Machine-learning estimates, not calculations

IrSi(010) [Pnma]/Ta3AlC2(0001) [P63/mmc] interface by ML-r²SCAN+rVV10 => work of separation 5.07 J/m²
Rh(111) on Pd-ended PdCoO2(0001) (delafossite structure) by ML-r²SCAN+rVV10 (remark: this method has passed no lab check, and failed one on pairs that react) => work of separation 4.67 J/m²
Ni3Si(111) [Pm-3m]/Li(100) [Im-3m] interface by ML-r²SCAN+rVV10 => work of separation 2.05 J/m²
V3Si(100) [Pm-3n]/CuAu3(111) [Pm-3m] interface by ML-r²SCAN+rVV10 => work of separation 3.17 J/m²
I4/mcm Ta2Ni(110) on Cmcm TaB(001) by ML-r²SCAN+rVV10 => work of separation 5.8 J/m²
Pd7Se2(001) [P21/c]/K(110) [Im-3m] interface by ML-r²SCAN+rVV10 => work of separation 1.52 J/m²
Tl(0001) on VN(110) (rock salt structure) by ML-r²SCAN+rVV10 (remark: this method has passed no lab check, and failed one on pairs that react) => work of separation 1.45 J/m²
Y(0001) on top of TaC(110) by ML-r²SCAN+rVV10 (remark: this method has passed no lab check, and failed one on pairs that react) => work of separation 4.65 J/m²
Ti4O5(100) [I4/m]/CaBr2(110) [Pnnm] interface by ML-r²SCAN+rVV10 (remark: this method failed a lab check: work of separation) => work of separation 0.74 J/m²
CuTe(001) [Pmmn]/GeO2(100) [P42/mnm] interface by ML-r²SCAN+rVV10 (remark: this method failed a lab check: work of separation) => work of separation 0.26 J/m²
CoAl(110) on top of V-terminated V3Si(001) by ML-r²SCAN+rVV10 (remark: this method has passed no lab check, and failed one on pairs that react) => work of separation 3.75 J/m²
TaN(10-11) [P-62m]/Ti2O3(01-12) [R-3c] interface by ML-r²SCAN+rVV10 => work of separation 2.2 J/m²
Pm-3m HfIr3(110) on I41md NbP(001) by ML-r²SCAN+rVV10 => work of separation 5.24 J/m²
TmAu(111) [Pm-3m]/ZrPtGe(001) [Pnma] interface by ML-r²SCAN+rVV10 => work of separation 3.05 J/m²
KN3(001) [I4/mcm]/KCl(100) [Fm-3m] interface by ML-r²SCAN+rVV10 => work of separation 0.29 J/m²
NbGa3(001) [I4/mmm]/FeAs2(101) [Pnnm] interface by ML-r²SCAN+rVV10 (remark: this method failed a lab check: work of separation) => work of separation 2.48 J/m²